ML-PBEsol + spin-orbit coupling gives Zr₅Ru intermetallic (#12) a ρ(300 K) of 45.9 micro-ohm cm.
ML-r²SCAN+rVV10 gives single-layer HfSe₂ on an Ir(100) electrode an unrelaxed separation energy per unit area of 1.54 J/m².